Calculated results with some random noise added

* β-Ga2O3, Pd_i migration, q = 0: approximate r2SCAN meta-GGA [0 1 0] migration barrier 0.04 eV
* rhombohedral LiTaO3, As_i migration, q = +3: approximate r2SCAN meta-GGA E_m (3D) 2.91 eV
* α-quartz GeO2, Ar_i migration, q = 0: approximate r2SCAN meta-GGA [0 0 1] migration barrier 0.32 eV
* monoclinic HfO2, W_i migration, q = +2: approximate r2SCAN meta-GGA (remark: The program warned of excitonic_instability at the lowest form or on the highest hop, so an electronic state may not be the lowest; At the highest saddle the closed shell isn't the lowest electronic state; If the spin changes on the way, to 2 unpaired electrons, the barrier in r2SCAN could be as low as 2.65 eV; If the spin changes on the way, to 2 unpaired electrons, the barrier in HSE06 could be as low as 2.78 eV) [1 0 1] migration barrier 2.79 eV
* orthorhombic YF3, O_i migration, q = 0: approximate HSE06 hybrid DFT E_m (3D) 0.73 eV
* bixbyite In2O3, Ta_i migration, q = +5: approximate r2SCAN meta-GGA (remark: In r2SCAN a form with the displaced host atom further from the guest, or the host further rearranged, lies up to 1.2 eV below the lowest compact form) E_m (3D) 1.97 eV
* Si [Fd-3m], Zn migration by the interstitial mechanism, diamond-cubic, charge +2: approximate HSE06 hybrid DFT E_m (3D) 1.15 eV
* BN [P63/mmc], O migration by the vacancy mechanism, hexagonal, on N's site, paired with a vacancy of N, charge +2: approximate r2SCAN meta-GGA (remark: The guest and the vacancy have formal charges of one sign, so they may repel, and be kept together only by the definition; At the highest saddle the closed shell isn't the lowest electronic state) migration barrier within the (0 0 1) plane 5.92 eV
* LaAlO3 [R-3c], Br migration by the interstitial mechanism, rhombohedral, charge +1: approximate r2SCAN meta-GGA E_m (3D) 1.79 eV
* Cu, diffusion of copper-site chromium via copper vacancies: approximate r2SCAN meta-GGA E_m (3D) 0.64 eV
* Ge, Na_i migration, q = +1: approximate r2SCAN meta-GGA E_m (3D) 1.22 eV
* La2O3 [P-3m1], Al migration by the interstitial mechanism, hexagonal, charge +1: approximate r2SCAN meta-GGA (remark: The lowest form's or the saddle's largest moves, in the smaller cell and then in HSE06, add up to over 0.8 Å, so HSE06's value is less sure) migration barrier within the (0 0 1) plane 0.99 eV
* gallium arsenide (GaAs), B_i migration, q = -1: approximate r2SCAN meta-GGA E_m (3D) 0.85 eV
* fluorite-type CaF2, diffusion of calcium-site nickel via calcium vacancies, q = -2, unpaired electrons: 2: approximate HSE06 hybrid DFT E_m (3D) 1.68 eV
* Si3N4 [P63/m], S migration by the vacancy mechanism, β-phase, on N's site, paired with a vacancy of N, charge +2: approximate HSE06 hybrid DFT E_m (3D) 5.37 eV
* zinc-blende BAs, Cu_i migration, q = +1: approximate r2SCAN meta-GGA E_m (3D) 0.97 eV